Surrogate-model predictions

Crystal & Functional & Remark & Result \\
\hline
Pm-3m VRh3(110) on Pnma SrCaSn(100) & ML-estimated r2SCAN+rVV10 & this method failed a lab check: work of separation & ideal work of separation (W$_{sep}$) 2.7 J/m^2 \\
Bi(0001) on top of orthorhombic perovskite-type NaTaO$_3$(010) & ML-estimated r2SCAN+rVV10 & this method failed a lab check: a work of adhesion's change between two substrates & separation work 0.3 J/m^2 \\
Fm-3m Au(111)/Fm-3m Ag(100) interface & ML-estimated r2SCAN+rVV10 & - & ideal work of separation (W$_{sep}$) 2.3 J/m^2 \\
Pm-3m Sr$_3$SnO(110)/Fm-3m Ni(110) interface & ML-estimated r2SCAN+rVV10 & - & ideal work of separation (W$_{sep}$) 1.9 J/m^2 \\
P4/mmm MnPt(101)/P6$_3$/m PrBr$_3$(11-20) interface & ML-estimated r2SCAN+rVV10 & this method failed a lab check: work of separation & ideal work of separation (W$_{sep}$) 0.4 J/m^2 \\
I4/mmm Ba$_2$ZnN$_2$(001)/F-43m ZnTe(110) interface & ML-estimated r2SCAN+rVV10 & - & ideal work of separation (W$_{sep}$) 0.6 J/m^2 \\
Zn(0001) on top of C40-type NbSi$_2$(0001) & ML-estimated r2SCAN+rVV10 & this method has passed no lab check, and failed one on pairs that react & separation work 2.2 J/m^2 \\
Ce(111) on top of BaO-terminated cubic perovskite-type BaTiO$_3$(001) & ML-estimated r2SCAN+rVV10 & this method failed a lab check: a work of adhesion's change between two substrates & separation work 1.1 J/m^2 \\
Fm-3m TbTe(100)/Pnma YF$_3$(010) interface & ML-estimated r2SCAN+rVV10 & this method failed a lab check: work of separation & ideal work of separation (W$_{sep}$) 0.5 J/m^2 \\
Ibam V$_6$Si$_5$(010)/I4/m Ti$_5$Te$_4$(110) interface & ML-estimated r2SCAN+rVV10 & - & ideal work of separation (W$_{sep}$) 1.6 J/m^2 \\
P6$_3$/mcm Sc$_5$Ge$_3$(10-10)/I4/mmm HfH$_2$(112) interface & ML-estimated r2SCAN+rVV10 & - & ideal work of separation (W$_{sep}$) 3 J/m^2 \\
P4/mmm MnPd(110)/R-3m RbTbSe$_2$(0001) interface & ML-estimated r2SCAN+rVV10 & this method failed a lab check: work of separation & ideal work of separation (W$_{sep}$) 0.5 J/m^2 \\
P6/mmm SrPd$_5$(11-21)/P6$_3$/mmc Ti$_2$AlN(0001) interface & ML-estimated r2SCAN+rVV10 & - & ideal work of separation (W$_{sep}$) 4.5 J/m^2 \\
Pm-3m PaIr$_3$(110)/I-42d ZnSnP$_2$(101) interface & ML-estimated r2SCAN+rVV10 & this method failed a lab check: work of separation & ideal work of separation (W$_{sep}$) 3.3 J/m^2 \\
Pm-3m ZrRh$_3$(110)/R-3m Ba$_3$V$_2$O$_8$(0001) interface & ML-estimated r2SCAN+rVV10 & this method failed a lab check: work of separation & ideal work of separation (W$_{sep}$) 1.1 J/m^2 \\
Pm-3m ErMg(111)/P6$_3$/mmc Hf(0001) interface & ML-estimated r2SCAN+rVV10 & - & ideal work of separation (W$_{sep}$) 2.8 J/m^2 \\
Fm-3m Pd(111)/Pm-3n V$_3$Ge(110) interface & ML-estimated r2SCAN+rVV10 & - & ideal work of separation (W$_{sep}$) 5.1 J/m^2 \\
Pm-3n Nb$_3$Au(100)/P4/nmm LaCuOS(102) interface & ML-estimated r2SCAN+rVV10 & this method failed a lab check: work of separation & ideal work of separation (W$_{sep}$) 2.1 J/m^2 \\
Pm-3m TmAu(111) on P-3m1 Cs2PtC2(10-10) & ML-estimated r2SCAN+rVV10 & this method failed a lab check: work of separation & ideal work of separation (W$_{sep}$) 0.6 J/m^2 \\
P6$_3$/mmc La(0001)/P-1 HfZrO$_4$(101) [baddeleyite (-101)] interface & ML-estimated r2SCAN+rVV10 & this method failed a lab check: work of separation & ideal work of separation (W$_{sep}$) 1.8 J/m^2 \\
Fm-3m Cu(110)/P6$_3$/mmc V$_2$AlC(0001) interface & ML-estimated r2SCAN+rVV10 & - & ideal work of separation (W$_{sep}$) 4.1 J/m^2 \\
P4/mmm NbIr(101) on I4/mcm Cr5B3(112) & ML-estimated r2SCAN+rVV10 & - & ideal work of separation (W$_{sep}$) 5 J/m^2 \\
Pm-3n V$_3$Ge(111)/P-6m2 TaN(11-20) interface & ML-estimated r2SCAN+rVV10 & - & ideal work of separation (W$_{sep}$) 4.3 J/m^2 \\
Fm-3m Pt(100)/P-3m1 Sc$_2$C(01-11) interface & ML-estimated r2SCAN+rVV10 & - & ideal work of separation (W$_{sep}$) 4.7 J/m^2 \\
Fm-3m NdTe(100)/R-3c NdAlO$_3$(10-14) interface & ML-estimated r2SCAN+rVV10 & this method failed a lab check: work of separation & ideal work of separation (W$_{sep}$) 1.1 J/m^2 \\
P6$_3$/mmc CrSb(0001)/Fm-3m Pt(111) interface & ML-estimated r2SCAN+rVV10 & - & ideal work of separation (W$_{sep}$) 4 J/m^2 \\
I-42m Cu2CdGeTe4(110) on Fd-3m Ca2Nb2O7(110) & ML-estimated r2SCAN+rVV10 & - & ideal work of separation (W$_{sep}$) 0.4 J/m^2 \\
Fm-3m Al(111) on R-3c AlF3(0001) & ML-estimated r2SCAN+rVV10 & this method failed a lab check: work of separation & ideal work of separation (W$_{sep}$) 0.3 J/m^2 \\
P-3m1 ZrTe$_2$(0001)/Pm-3m LaSn$_3$(111) interface & ML-estimated r2SCAN+rVV10 & - & ideal work of separation (W$_{sep}$) 0.6 J/m^2 \\
Pm-3m Ni$_3$Ge(100)/Pnma NiSi(001) interface & ML-estimated r2SCAN+rVV10 & - & ideal work of separation (W$_{sep}$) 4.7 J/m^2 \\
P6$_3$/mmc Mg(10-10)/Fd-3m Ge(100) interface & ML-estimated r2SCAN+rVV10 & this method failed a lab check: work of separation & ideal work of separation (W$_{sep}$) 1.5 J/m^2 \\
P6$_3$/mmc Dy(10-10)/P-3m1 SrMg$_2$N$_2$(10-11) interface & ML-estimated r2SCAN+rVV10 & this method failed a lab check: work of separation & ideal work of separation (W$_{sep}$) 1.4 J/m^2 \\